Rough figures, taken from calculations and perturbed at random.

Approximate r2SCAN+rVV10 with HSE06 band edges puts the conduction band offset ΔEc (positive if lower in AlInP2) for the rhombohedral BaGeF6(11-20)/tetragonal AlInP2(100) [zincblende (110)] interface at about 1.31 eV.
With approximate r2SCAN (VASP, unrelaxed), the bulk-to-site segregation energy for a-Ni0.50Si0.50/Si (contact sample 3, dopant: Se_Si, plane 1, site 1, NN: 4 Si) is about -1.14 eV.
Approximate r2SCAN+rVV10 puts the energy per unit area to separate the interface into unrelaxed slabs for the 1L-antimonene/Ga(010) interface (remark: the sheet didn't stay whole) at 1.51 J m-2.
For the E(3+/4+) - E_VBM for the Sc–N complex (Sc(Hf)–N(O)) in ordered Hf0.5Zr0.5O2 (Pc, ordered mixed crystal) (remark: the host may rearrange around N_O–Sc_Hf(+4)), the approximate DFT-HSE06 value is about 1.00 eV.
For the Zr–W complex (Zr(Hf)–W(Hf)) in monoclinic hafnia (P21/c), the E_bind for W(Hf)[2+] + Zr(Hf)[0] -> (W(Hf)-Zr(Hf))[2+] (isolated defects minus complex) expected from approximate PBE0 is about -0.17 eV.
This section concerns Ni(001) on top of ZrO2-terminated cubic perovskite-type BaZrO3(001), whose electron barrier height in approximate r2SCAN+rVV10 with HSE06 band edges is about 1.50 eV.
For C_Ge or C_Si at the Si0.5Ge0.5/Ge(001) heterointerface (sheet concentration of 1.55×10¹⁴ atoms/cm²) (remark: the alloy is an ordered stand-in), the impurity energy on the Si sublattice in the first atomic plane of Si0.5Ge0.5, referenced to the principal interfacial site expected from approximate DFT-r2SCAN is 0.13 eV.
The approximate r2SCAN+rVV10 with HSE06 band edges data give the conduction band offset ΔEc (positive if lower in WSe2) for LaOCl on WSe2 as about 0.87 eV.
What does approximate DFT-r2SCAN give for the energy of the interstitial configuration at the interface, measured from the primary interface site of Cu as an interstitial at the interface of Ge on Si(110) (1.59×10¹⁴ per cm²) (remark: another sort of site lies lower)? 0.05 eV.
Density functional theory with approximate HSE06 + spin-orbit coupling puts the valence band offset ΔEv (positive if lower in CdSe0.3125Te0.6875) for the MgTe–CdSe1−xTex (x = 0.6875) heterointerface on MgSe0.125Te0.875(001) at -0.54 eV.
Our approximate DFT-r2SCAN estimate of the migration energy (Em) for three-dimensional transport for H migration by the interstitial mechanism in GaSb (F-43m, zinc-blende, charge -1) is 1.05 eV.
The approximate DFT-HSE06 E_bind for neutral pair from neutral constituents (isolated defects minus complex) for Al on Sn's site next to N on O's site in rutile SnO2 (P42/mnm) (remark: the host may rearrange around Al_Sn–N_O(0)) is 0.8 eV.
According to approximate r2SCAN+rVV10 with HSE06 band edges, the conduction band offset ΔEc (positive if lower in WTeSe) for a vertical MoSTe/WTeSe heterostructure of monolayers equals 0.70 eV.
Turning to the N–Ca complex (N(O)–Ca(Hf)) in monoclinic hafnia (P21/c), the approximate DFT-r2SCAN ΔE relative to the closest pair (lowest found, q = -3, d = 3.84 Å) amounts to -0.32 eV.
Note that the approximate DFT-r2SCAN E_seg (relative to bulk AlN) for Al- or Ga-site Sn at the AlN-on-GaN(0001) interface (sheet concentration of 0.71×10¹⁴ atoms/cm²) is -0.15 eV.
Approximate DFT-r2SCAN | the Zn–Ta complex (Zn(Sn)–Ta(Sn)) in cassiterite (stannic oxide) | E_bind for Ta(Sn)[+] + Zn(Sn)[2−] -> (Ta(Sn)-Zn(Sn))[−] (isolated defects minus complex) | 1.18 eV
